Neural-network predictions for possibly hypothetical materials

Calculations on Hf2Ti4AuC4Cl3 in C2/m, monoclinic with ML-DFT (r2SCAN) yield a net moment of 0.000 μB per atom.